Machine-learning estimates for materials that may not exist (not first-principles results):

Q: What does ML-r²SCAN+rVV10 give for KNaC2Se2N2 [No. 10]?
A: The K0 is 17.6 GPa.

Q: What does ML-r2SCAN give for La in Al at 500 K?
A: The Gibbs free energy of grain boundary segregation is -1.82 eV.

Task: estimate the ML-r²SCAN with HSE06 band edges result for the point defect Mg_Al in MgAl4S7 [No. 31] (in the growth environment that most promotes this defect) (remark: further charges may be stable).
Answer: ΔHf (EF = E_VBM + Eg/2) 0.38 eV

Q: What does ML-r2SCAN give for the interface between crystalline Hf3Ni and a-Al2O3 (remark: a learned potential made the glass; this method failed a lab check)?
A: The metal gate effective work function is 3.63 eV.

Q: What does ML-r²SCAN+rVV10 give for Fd-3m ZrW2(100) on a R32 Ni3Se2(10-11) substrate (remark: this method failed a lab check)?
A: The work of separation W_sep is 3.65 J m⁻².

Q: What does ML-r2SCAN give for amorphous Fe56Ta33W11 (remark: a learned potential made the glass)?
A: The ρ is 13.06 g cm⁻³.

Task: estimate the ML-r²SCAN+D3 result for amorphous Ge41Sb20Se28S11 (remark: a learned potential made the glass).
Answer: estimated band gap (tail states excluded) 1.21 eV

Task: estimate the ML-r²SCAN+rVV10 result for K3TlCl4 [Pmmm].
Answer: hole effective mass mh* 1.00 m0

Task: estimate the ML model of a learned potential result for amorphous Si72Sc28 oxynitride with 20% N.
Answer: ρ 2.77 g cm⁻³

Q: What does ML-r2SCAN give for ZrTiH4S2 [No. 33]?
A: The hole effective mass mh* is 0.53 m0.

Q: What does ML-r2SCAN give for K3Be6InO8 [No. 99]?
A: The E_form is -2.42 eV atom⁻¹.

Task: estimate the ML-r²SCAN+rVV10 result for P-62m Pd2Si(10-10) on an I-42d ZnGeAs2(110) substrate (remark: this method failed a lab check).
Answer: work of separation W_sep 1.63 J m⁻²

Q: What does ML-PBEsol give for CaMg2Cd9 [No. 141]?
A: The estimated bandgap energy is 0.00 eV.

Task: estimate the ML-HSE06 + spin-orbit coupling result for the SiGe (Ge content 78.125%)/SiGe (Ge content 28.125%) heterojunction on Si0.5Ge0.5(001) (remark: this method failed a lab check).
Answer: VBO (Si0.21875Ge0.78125 relative to Si0.71875Ge0.28125) 0.43 eV

Q: What does ML-r2SCAN give for Ca3Mg2CuSn2Ir [Pc]?
A: The G-modulus is 29.6 GPa.

Task: estimate the ML-r2SCAN result for VIr3 on GaSb(110).
Answer: interfacial energy γ 0.98 J m⁻²